Surrogate-model predictions

* Au (111)/Ir3Si (101): ML-r2SCAN+rVV10 work per unit area to separate the interface into two free surfaces 3 J/m^2
* Bi2OS2 (001)/TiO2 (110) (P42/mnm): ML-r2SCAN+rVV10 work per unit area to separate the interface into two free surfaces 0.5 J/m^2
* C2/m TaAs2(20-1) on I4/m Nb21S8(100): ML-r2SCAN+rVV10 work per unit area to separate the interface into two free surfaces 2.8 J/m^2
* CoGa3 (111)/cubic CuI (111)B: ML-r2SCAN+rVV10 (remark: this method failed a lab check: work of separation) work per unit area to separate the interface into two free surfaces 0.7 J/m^2
* Hf (0001) on Sn-terminated Zr2SnC (0001) (211 MAX type): ML-r2SCAN+rVV10 (remark: this method has passed no lab check, and failed one on pairs that react) reversible work per unit area to separate the interface into two free surfaces 3.5 J/m^2
* Ca (001) on AlF3 (01−12) (rhombohedral trifluoride type): ML-r2SCAN+rVV10 (remark: this method failed a lab check: a work of adhesion's change between two substrates) reversible work per unit area to separate the interface into two free surfaces 1.1 J/m^2
* SrMg (100)/Zr2Si (001): ML-r2SCAN+rVV10 work per unit area to separate the interface into two free surfaces 2.2 J/m^2
* I41/amd Sn(100) on F-43m BeSe(110): ML-r2SCAN+rVV10 (remark: this method failed a lab check: work of separation) work per unit area to separate the interface into two free surfaces 0.3 J/m^2
* TiSi2 (001) (Fddd)/Na2HgO2 (110): ML-r2SCAN+rVV10 (remark: this method failed a lab check: work of separation) work per unit area to separate the interface into two free surfaces 1.9 J/m^2
* InAs (110)/Y3TaO7 (100): ML-r2SCAN+rVV10 work per unit area to separate the interface into two free surfaces 0.8 J/m^2
* Fm-3m SrS(100) on Fm-3m CaSe(100): ML-r2SCAN+rVV10 work per unit area to separate the interface into two free surfaces 1.1 J/m^2
* MgI2 (0001)/Ba2ZnN2 (001): ML-r2SCAN+rVV10 work per unit area to separate the interface into two free surfaces 0.4 J/m^2